Machine-learning estimates, not calculations

According to surrogate HSE06, a single B atom replacing Hf and the Hf vacancy side by side in HfO2 (Pca21) has a binding energy when E_F lies at mid-gap of 0.34 eV.